{"compound": "crystalline HfTi/a-HfSiO₄ stack, with 7 O/nm² at the interface", "method": "ML-r2SCAN", "remark": "a learned potential made the glass", "work of separation W_sep without relaxation [J m-2]": 2.01}